Task: estimate the ML-DFT (r2SCAN) result for the V impurity in HCP Co at T = 600 K.
Answer: grain-boundary segregation free energy ΔG_seg -0.16 eV

Task: estimate the ML-DFT (r2SCAN) result for Bi solute in Cu at 450 K.
Answer: grain-boundary segregation free energy ΔG_seg -1.05 eV

Q: What does ML-DFT (r2SCAN) give for Hf solute in Cu at 500 K?
A: The grain-boundary segregation free energy ΔG_seg is -0.86 eV.

Task: estimate the ML-DFT (r2SCAN) result for Pt solute in Au at 750 K.
Answer: grain-boundary segregation free energy ΔG_seg -0.06 eV

Q: What does ML-DFT (r2SCAN) give for Br solute in Cu at 800 K?
A: The grain-boundary segregation free energy ΔG_seg is -1.10 eV.

Q: What does ML-DFT (r2SCAN) give for Fe solute in Cu at 600 K?
A: The grain-boundary segregation free energy ΔG_seg is -0.15 eV.

Task: estimate the ML-DFT (r2SCAN) result for In solute in Ni at 400 K.
Answer: grain-boundary segregation free energy ΔG_seg -0.74 eV

Q: What does ML-DFT (r2SCAN) give for Fe solute in Pd at 600 K?
A: The grain-boundary segregation free energy ΔG_seg is -0.08 eV.

Task: estimate the ML-DFT (r2SCAN) result for Na solute in Ag at 900 K.
Answer: grain-boundary segregation free energy ΔG_seg -0.23 eV

Task: estimate the ML-DFT (r2SCAN) result for S in Ir at 800 K.
Answer: grain-boundary segregation free energy ΔG_seg -1.82 eV

Task: estimate the ML-DFT (r2SCAN) result for Hf solute in Pd at 400 K.
Answer: grain-boundary segregation free energy ΔG_seg -0.06 eV

Q: What does ML-DFT (r2SCAN) give for V in Al at 800 K?
A: The grain-boundary segregation free energy ΔG_seg is -0.22 eV.